Values estimated by a neural network for possibly hypothetical materials (not first-principles results):

When ZnSeF (C2) is calculated with ML-r²SCAN (remark: without LO-TO splitting), the highest phonon wavenumber at q = 0 (without LO–TO splitting) is 433 cm^-1.

When AgCu2PO4 (P2_12_12_1) is calculated with ML-r²SCAN (remark: without LO-TO splitting), the highest phonon wavenumber at q = 0 (without LO–TO splitting) is 1064 cm^-1.